Estimates for ideal, clean interfaces

Crystal, Theory, Remark, Result
Mo3Ge(100) on top of HfTe2(0001), ML-estimated r²SCAN+rVV10, -, interface separation energy 1.55 J m-2
P63/mmc Mg(0001) on Cmc21 BaMgF4(010), ML-estimated r²SCAN+rVV10, this method failed a lab check: work of separation, interface separation energy 0.33 J m-2
Fm-3m Co2FeAl(110) on Pm-3m Ba3SnO(110), ML-estimated r²SCAN+rVV10, -, interface separation energy 1.16 J m-2
Pd7Se4(010) on top of Ca2GeO4(100), ML-estimated r²SCAN+rVV10, this method failed a lab check: work of separation, interface separation energy 1.15 J m-2
BeAl2O4(100) on top of K2S(111), ML-estimated r²SCAN+rVV10, -, interface separation energy 1.41 J m-2
Pd7Se4(110) on top of ZrNi3(10-11), ML-estimated r²SCAN+rVV10, -, interface separation energy 3.68 J m-2
P4/mbm Nb3B2(111) on Im-3m W(110), ML-estimated r²SCAN+rVV10, -, interface separation energy 5.37 J m-2
Cu2CdSiTe4(001) on top of KLaO2(0001), ML-estimated r²SCAN+rVV10, -, interface separation energy 0.27 J m-2
ScSb(100) on top of Ti2AlC(0001), ML-estimated r²SCAN+rVV10, -, interface separation energy 2.85 J m-2
Ca3VN3(010) on top of RuGa2(010), ML-estimated r²SCAN+rVV10, -, interface separation energy 1.53 J m-2
Ag(001)/C49-type HfSi2(111) interface, ML-estimated r²SCAN+rVV10, "this method has passed no lab check, and failed one on pairs that react", work of interfacial separation per unit area 1.98 J m-2
LaRh(010) on top of MnIr(110), ML-estimated r²SCAN+rVV10, -, interface separation energy 2.77 J m-2
WN(10-10) on top of LaOF(101), ML-estimated r²SCAN+rVV10, this method failed a lab check: work of separation, interface separation energy 1.22 J m-2
Ag(100) on top of K3P(10-10), ML-estimated r²SCAN+rVV10, this method failed a lab check: work of separation, interface separation energy 0.48 J m-2
AlTi4N3(0001) on top of Ir2Si(001), ML-estimated r²SCAN+rVV10, -, interface separation energy 5.5 J m-2
BaF2(110) on top of SrS(100), ML-estimated r²SCAN+rVV10, -, interface separation energy 0.75 J m-2
VRh3(100) on top of Ir(100), ML-estimated r²SCAN+rVV10, -, interface separation energy 7.51 J m-2
Ta(110)/anti-CdI2-type Nb2C(01−11) interface, ML-estimated r²SCAN+rVV10, "this method has passed no lab check, and failed one on pairs that react", work of interfacial separation per unit area 4.43 J m-2
WC(10-11) on top of YMg(100), ML-estimated r²SCAN+rVV10, -, interface separation energy 3.73 J m-2
Pm-3m PaIr3(100) on P63/mmc Tb(10-10), ML-estimated r²SCAN+rVV10, -, interface separation energy 5.03 J m-2
SrTl(110) on top of CoGe(110), ML-estimated r²SCAN+rVV10, -, interface separation energy 1.95 J m-2
CaTi2O4(001) on top of PtGe2(010), ML-estimated r²SCAN+rVV10, -, interface separation energy 1.93 J m-2
Ni3N(0001) on top of Rh(111), ML-estimated r²SCAN+rVV10, -, interface separation energy 5.11 J m-2
YPd3(111) on top of AlInAs2(100) [zincblende (110)], ML-estimated r²SCAN+rVV10, this method failed a lab check: work of separation, interface separation energy 1.91 J m-2
Fe2B(001) on top of YNi2(100), ML-estimated r²SCAN+rVV10, -, interface separation energy 4.42 J m-2
C2/m Ni3Sn4(001) on Im-3m Cr(100), ML-estimated r²SCAN+rVV10, -, interface separation energy 3.5 J m-2
Pnma Ni2Si(001) on Fm-3m NiSi2(111), ML-estimated r²SCAN+rVV10, -, interface separation energy 2.88 J m-2
Pm-3m TbMg(100) on Fm-3m Mg2Ge(110), ML-estimated r²SCAN+rVV10, this method failed a lab check: work of separation, interface separation energy 1.88 J m-2
Pm-3m BaZrO3(100) on I-42m Ag2BaGeS4(001), ML-estimated r²SCAN+rVV10, -, interface separation energy 0.56 J m-2
CdF2(111) on top of BaZnO2(10-10), ML-estimated r²SCAN+rVV10, -, interface separation energy 1.25 J m-2
Pnma SrNbO3(010) on P21/m HfTe3(001), ML-estimated r²SCAN+rVV10, -, interface separation energy 1.47 J m-2
SmSI(0001) on top of NaCl(110), ML-estimated r²SCAN+rVV10, -, interface separation energy 0.19 J m-2